Machine-learning estimates, not calculations

When TbAs(100) on top of Re(0001) is calculated with ML-predicted r2SCAN+rVV10, the W_sep is 2.5 J/m2.
We ran ML-predicted r2SCAN+rVV10 on WC(10-10) on top of TiH2(101) and found that its W_sep is 3.6 J/m2.
We ran ML-predicted r2SCAN+rVV10 on I41/amd YSi2(103) on Immm RbO(011) (remark: this method failed a lab check: work of separation) and found that its W_sep is 0.4 J/m2.
When Pnma NiSi(001) on Pm-3n Nb3Pt(100) is calculated with ML-predicted r2SCAN+rVV10, the W_sep is 4.7 J/m2.